Approximate values from a learned model for known or invented materials (not simulated directly).

Crystal, Symmetry, System, Method, Remark, Result
MgCu2Sb2Se5, Cmc21, -, ML-HSE06 hybrid DFT, -, estimated band gap E_g 1.21 eV
magnesium manganese nitride (Mg3MnN3), Cmcm, -, ML-r2SCAN meta-GGA, -, estimated band gap E_g 0.61 eV
strontium indium oxide (Sr2InO3), P-3m1, (10-12) surface plane, ML-r2SCAN+rVV10, -, E_vac − E_VBM 3.37 eV
Sn5O2(AsO4)2(010) slab, P-1, from the bulk band edges, ML-r2SCAN meta-GGA, -, E_vac − E_VBM 5.59 eV
"SrSe(100) [Fm-3m] covered by NbN(10-10) [P-6m2], lattice match 2", -, -, ML-r2SCAN+rVV10, this method failed a lab check, work of separation per unit area 0.51 J/m²
crystalline BeTi on amorphous ZrO2 with 2 O/nm² between them, -, -, ML-r2SCAN meta-GGA, a learned potential made the glass; this method failed a lab check, gate electrode EWF 3.60 eV
C9H18NiN3OS2, P-1, -, ML-HSE06 hybrid DFT, -, estimated band gap E_g 3.48 eV
Al7Fe2Cu16Bi7W, P-42m, -, "ML-r2SCAN, quasi-harmonic to first order", -, direction-averaged linear expansion coefficient α_L(300 K) computed with the r2SCAN functional 15.3 ppm/°C
ZnxCd1−xSe (x = 0.1875)/HgxMg1−xSe (x = 0.1875) interface on a (001) CdTe substrate, -, -, ML-HSE06+SOC, this method failed a lab check, ΔE_v (first layer relative to the second layer) 0.36 eV
HfNi2Si2/CdSe(000-1) interface, -, -, ML-r2SCAN meta-GGA, -, specific interfacial energy 0.64 J/m²
C2Zn3Ga(01-15) slab, R-3m, -, ML-r2SCAN meta-GGA, -, WF 4.23 eV
"crystalline CdHfC2 in contact with Al2O3, with 4.5 O/nm² at the interface", -, -, ML-r2SCAN meta-GGA, a learned potential made the glass, unrelaxed work of adhesion 2.62 J/m²
strontium gallium bromide (SrGa2Br4), C2/m, -, ML-r2SCAN+rVV10, -, m_e* 0.59 m0
intermetallic Zn2RhAl4Sn2, I4/mmm, -, ML-r2SCAN meta-GGA, -, estimated band gap E_g 0.00 eV
cadmium aluminum phosphide (Cd7AlP16), P-3, -, ML-HSE06 hybrid DFT, -, estimated band gap E_g 0.04 eV
non-crystalline Ge–Si (85 at.% Ge and 15 at.% Si), -, -, ML-r2SCAN+D3, a learned potential made the glass, estimated gap without tail states 1.41 eV
LaBiO3, R-3, -, ML-r2SCAN meta-GGA, without LO-TO splitting, highest Γ-point phonon frequency 559 cm⁻¹
Ta6O13(TeO3)2, P63/m, substitutional W on the Ta site, ML-r2SCAN+rVV10 with HSE06 band edges, further charges may be stable, (0/1-) charge transition level above the VBM 3.67 eV
W2C, Pbcn, (010) surface, ML-r2SCAN meta-GGA, -, surface energy 3.29 J/m²
intermetallic Sc4Ir7Sn6, Im-3m, -, "ML-r2SCAN, quasi-harmonic to first order", -, direction-averaged linear expansion coefficient α_L(300 K) computed with the r2SCAN functional 9.4 ppm/°C
Pd(001) on B-ended ReB2(0001) (rhenium diboride structure), -, -, ML-r2SCAN+rVV10, this method failed a lab check, interface separation energy 3.51 J/m²
Ca3Al4Fe6B2Se21, Cmc21, -, ML-r2SCAN+U, -, m_e* 7.6 m0
gold (Au), Cmmm, (021) surface plane, ML-RPBE, -, ΔE_H (RPBE) 0.29 eV
strontium scandium arsenide (SrSc3As3), C2/m, -, ML-r2SCAN meta-GGA, -, estimated band gap E_g 0.00 eV
1L TiS3 supported on IrO2(110), -, -, ML-r2SCAN+rVV10, -, rigid work of separation 1.40 J/m²
lithium strontium niobium oxide (Li6Sr3Nb2O11), Pmma, at 300 K, ML-r2SCAN meta-GGA, -, κ_L (isotopically pure) 2.51 W/mK
lithium niobite (LiNbO2), P63/mmc, substitutional H on the O site, ML-r2SCAN with HSE06 band edges, further charges may be stable, (1+/0) charge transition level above the VBM 0.78 eV
Ca2IrTaO6, P21/c, "interstitial Ir, in the growth that favours it most", ML-r2SCAN with HSE06 band edges, further charges may be stable, formation energy for E_F in the middle of the band gap 6.25 eV
Sr2Pd2Au15, R-3m, (10-14) surface, ML-RPBE, -, ΔE_O (RPBE) 1.32 eV
calcium tetraborate (CaB4O7), Cmcm, "(100) surface plane, from the bulk band edges", ML-r2SCAN meta-GGA, -, E_vac − E_VBM 8.07 eV
"non-crystalline W–Ge–Te (52 at.% W, 18 at.% Ge and 30 at.% Te)", -, -, ML-r2SCAN+rVV10, a learned potential made the glass, density 11.25 g/cc
amorphous Si93Sr7 oxynitride with 21% N, -, -, an ML model of a learned potential, -, density 2.60 g/cc